Neural-network predictions for materials that may not exist (not first-principles results)

| formula | symmetry | case | theory | remark | result |
|---|---|---|---|---|---|
| CoS$_6$Ta | No. 6 | - | ML-r²SCAN | - | lead of parallel spins over the best other order -6 meV per magnetic atom |
| Ca$_8$CrFe$_7$O$_{24}$ | No. 221 | - | ML-r2SCAN+U | - | states at Fermi level 0.107 per eV per atom |
| Ba$_3$S$_2$Se | No. 164 | - | ML-r2SCAN+rVV10 | - | Poisson ratio 0.257 |
| BaCs$_4$F$_{16}$Pt$_2$Tl | No. 4 | - | ML-r2SCAN shifted to the HSE06 gap | - | direct absorption at 589 nm 0.0 per μm |
| Ba2Zn3O5 | Cmmm | at 300 K | ML-r²SCAN | - | lattice thermal conductivity (c) 2.78 W/(m K) |
| Br$_2$EuH$_6$O$_2$ | No. 12 | - | ML-r2SCAN+rVV10 | - | distance to the next valence band of its spin 0.013 eV |
| Al$_4$Mo$_4$O$_{11}$ | No. 6 | - | ML-r2SCAN and PBEsol | - | largest longitudinal g 23 mV m/N |
| GeMnNi | No. 59 | - | ML-r²SCAN | - | elastic constant (C66) 73.9 GPa |
| Mg4FeO4 | C2/m | - | ML-r2SCAN+U | - | log moment slope with log volume 0.21 |
| HLaO$_4$SeY$_2$ | No. 166 | - | ML-HSE06 | - | estimated least direct gap 3.29 eV |
| As$_3$La$_6$SSe$_2$ | No. 12 | - | ML-r2SCAN+rVV10 | - | interband ε2 (3 eV) 5.41 |
| Au$_2$Ca$_2$IrNb$_6$V$_6$ | No. 25 | - | ML-r²SCAN | - | permittivity at 633 nm (ε1) -3.0 |
| Ga4Sb3As | P-43m | O on As's site | ML-HSE06 | further charges may be stable | transition level below conduction band (+1/0) 0.10 eV |
| Ti5Ir4Pt | P4/mmm | - | ML-r²SCAN | - | transverse sound speed 2.58 km/s |
| NaSbO$_3$·H$_2$O | No. 12 | - | ML-r2SCAN+rVV10 | - | distance to the next conduction band 3.37 eV |
| Ba$_3$In$_4$Ni$_4$ | No. 217 | - | ML-r²SCAN | - | interband ε2 (1 eV) 30.1 |